tetragonal NbP(001) deposited on orthorhombic BaSi₂O₅(100), fit 2 | ML-r2SCAN+rVV10 with HSE06 band edges (remark: this method failed a lab check) | Schottky barrier height for electrons 1.13 eV